Estimates, from a fitted model

# ML-estimated forbidden gap [eV]; ML-estimated melting point [kelvin]; ML-estimated thermal conductivity [W/(m K)]; ML-estimated static relative permittivity
Lu0.26Tm0.74VO4: 3.6, 1991, 6.2, 11.0
BaCoSe2O6: 3.4, 1116, 1.60, 9.3
Na2ZnFe2O5: 2.1, 1395, 5.1, 12.9
BaCaF4 (Cmc21, orthorhombic): 10.4, 1384, 2.63, 9.2
Mg3Te2Se: 3.4, 1490, 4.36, 7.3
Na2LiBr2F: 7.1, 860, 1.33, 7.6
Cs3NbS4: 3.3, 1202, 0.82, 7.6
SnB1.97Au0.03O3F2: 5.0, 975, 6.5, 10.7
InNb(PbO3)2: 2.9, 1565, 1.50, 165
Mg0.97Fe0.03O: 5.2, 2684, 20.5, 10.4
CuGa0.66In0.34Se2: 1.4, 1246, 3.40, 11.2
Ba2ZnBr2O2: 3.8, 1202, 1.33, 11.9
Tl0.9K0.1TeF5: 5.1, 568, 0.51, 12.6
CsCrMo2O6: 0.9, 1695, 3.54, 12.8
Rb2PdBr2Cl4: 1.8, 629, 0.77, 7.4
CdSnSb2: 0.09, 679, 3.41, 17.2
RuSi0.8Ge0.2: 0.26, 1923, 6.7, 47.7
Mn0.1V0.9O2: 1.3, 1498, 3.34, 14.0
rubidium tin trichloride: 3.4, 546, 0.65, 14.9
FeGe0.2Ga1.8S4: 1.7, 1327, 2.87, 10.5
SrTe3As (P212121, orthorhombic): 0.76, 911, 0.56, 21.5
MgFeS2O6: 3.6, 998, 2.56, 7.0
LiP5S8: 2.7, 623, 1.90, 9.4
Eu2Ge2CoSe6O: 1.7, 1187, 0.99, 11.6
Ca3Dy2P4S16: 3.0, 1184, 1.14, 11.0
Zr2GaAgGeTe8: 0.47, 1098, 0.62, 24.8
Zn0.4Ba0.6Se: 2.7, 1464, 0.95, 12.1
K3SBr: 3.1, 1029, 1.60, 6.5
KNaLaNb0.92Sb0.08O5: 4.4, 1654, 1.40, 17.6
RbCu2F3: 3.7, 746, 0.68, 6.6
Rb0.2Ag0.8AlSe2: 2.4, 1184, 0.54, 8.8
Cs2SnBr5.13Cl0.87: 3.1, 807, 0.500, 7.2